| compound | functional | remark | electron injection barrier [eV] |
|---|---|---|---|
| Al5C3N(0001) [P6_3/mmc] with an IrSi(010) [Pnma] overlayer | ML-r2SCAN+rVV10 with HSE06 band edges | this method failed a lab check | 0.9 |